We used a machine-learned model to estimate what the named method would give for every value below; these are not calculations or measurements. Some random noise has been added.

The ML-estimated r2SCAN value of the segregation energy (energy change on moving the dopant from inside the semiconductor to its most stable interface site) for Be on the Si sublattice sitting between the amorphous SiO2 film and the SiGe3(001) surface (remark: an idealized interface; a learned potential made the glass) is -0.9 eV.
When the Mg_Si substitutional defect at the interface of SiGe(001) with an overlayer of NbSi2 (CrSi2 type) (remark: an idealized interface) is treated with ML-estimated r2SCAN, the solute segregation energy (energy with the dopant at its preferred interface site less that with it in the semiconductor) is about -2.10 eV.
For the B_i defect at the junction of WB2 and Si(111) (remark: an idealized interface), ML-estimated r2SCAN gives the energy of segregation (dopant at the optimal interface site minus dopant in the semiconductor) as -3.92 eV.
With exchange and correlation described by ML-estimated r2SCAN, the interface segregation energy (lowest-energy interface site minus semiconductor bulk site) for a single O interstitial at the plane of contact between Sb and SiGe(110) (remark: an idealized interface) is -0.9 eV.
The ML-estimated r2SCAN prediction for the interfacial segregation energy of Sb at a site normally held by Si at the boundary between Si(110) and a film of ZrC (remark: an idealized interface) is -1.1 eV.
As for In on a host lattice site at the interface that Si(111) forms with TiCu2Al (remark: an idealized interface), the bulk-to-interface segregation energy with ML-estimated r2SCAN comes out at -1.3 eV.
Q: What is the ML-estimated r2SCAN dopant segregation energy (positive if the dopant prefers the semiconductor interior to every interface site) for the Te_Si substitutional defect at the buried interface of Gd-covered Si(001) (remark: an idealized interface)? A: -3.7 eV.
In the case of Ir2Si (Co2Si type) on Ge(110) with one Ru atom in an interstitial position at the interface (remark: an idealized interface), the dopant segregation energy (best interface site relative to the semiconductor interior, negative if the interface is preferred) from ML-estimated r2SCAN is -3.1 eV.
We consider the Be_Si substitutional defect at the buried interface of WGe2-covered Si(001) (remark: an idealized interface), for which the ML-estimated r2SCAN dopant segregation energy (best interface site relative to the semiconductor interior, negative if the interface is preferred) is -1.1 eV.
